Surrogate-model predictions

ML-estimated r2SCAN+rVV10 predicts that Fddd TiSi2(001) on Pbcm PbO(100) (remark: this method failed a lab check: work of separation) has a work of separation per unit area of 0.58 J/m2.